# Values estimated by a neural network for possibly hypothetical materials (not first-principles results)

Q: What does ML-r2SCAN+U+rVV10 give for a neutral Pb vacancy in Cs3PbI5 (space group I4/mcm) (Pb-rich)?
A: The energy of formation is 3.74 eV.

Task: estimate the ML-r²SCAN result for a neutral sulfur vacancy (V_S) in tetragonal Li2MgZn4TiS8 (space group P-4, #81) (sulfur-rich environment).
Answer: energy of formation 3.77 eV

Q: What does ML-r²SCAN give for a neutral indium vacancy (Vac_In) in tetragonal InVO4 (indium orthovanadate) (space group I41/amd, #141) (indium-rich environment)?
A: The energy of formation is 10.10 eV.

Task: estimate the ML-r²SCAN result for a neutral arsenic vacancy (V_As) in hexagonal Nb3AsZr2 (space group P63/mmc, #194) (arsenic-rich environment).
Answer: energy of formation 4.39 eV

Q: What does ML-r²SCAN give for a neutral tantalum vacancy (V_Ta) in orthorhombic tantalum platinum selenide (Ta2Pt3Se8) (space group Pbam, #55) (tantalum-rich environment)?
A: The energy of formation is 6.29 eV.

Q: What does ML-r²SCAN give for a neutral titanium vacancy (V_Ti) in cubic Si3TiN4 (space group Pm-3m, #221) (titanium-rich environment)?
A: The energy of formation is 1.04 eV.

Task: estimate the ML-r²SCAN result for a neutral O vacancy in Mn5OGa4 (space group Immm) (O-rich).
Answer: energy of formation 3.72 eV

Q: What does ML-GGA-PBEsol give for a neutral bismuth vacancy (V_Bi) in orthorhombic Y5NaAgBi intermetallic (space group Fmmm, #69) (bismuth-rich environment)?
A: The energy of formation is 3.62 eV.

Task: estimate the ML-r²SCAN result for a neutral Ti vacancy in TaTi (space group P4/nmm) (Ti-rich).
Answer: energy of formation 2.40 eV

Task: estimate the ML-r²SCAN result for a neutral nitrogen vacancy (V_N) in monoclinic strontium gallium lead nitride (Sr2GaPbN) (space group P21/m, #11) (nitrogen-rich environment).
Answer: energy of formation 1.71 eV

Q: What does ML-r²SCAN give for a neutral carbon vacancy (V_C) in hexagonal Mo2GeC (space group P63/mmc, #194) (carbon-rich environment)?
A: The energy of formation is -0.03 eV.

Q: What does ML-r²SCAN give for a neutral cerium vacancy (V_Ce) in rock-salt cerium monotelluride (cerium-rich environment)?
A: The energy of formation is 1.58 eV.

Task: estimate the ML-r2SCAN+rVV10 result for a neutral As vacancy in Ra3Ta2V4As2O14 (space group P41) (As-rich).
Answer: energy of formation 1.72 eV

Q: What does ML-r²SCAN give for a neutral silicon vacancy (V_Si) in orthorhombic lanthanum iron silicide (La3Fe4Si4) (space group Immm, #71) (silicon-rich environment)?
A: The energy of formation is 2.55 eV.

Q: What does ML-r²SCAN give for a neutral calcium vacancy (V_Ca) in monoclinic CaCrO4 (calcium chromate(VI)) (space group P21/c, #14) (calcium-rich environment)?
A: The energy of formation is 11.57 eV.

Task: estimate the ML-HSE06 result for a neutral oxygen vacancy (V_O) in triclinic Na3LaZrSiO7 (space group P-1, #2) (oxygen-rich environment).
Answer: energy of formation 6.19 eV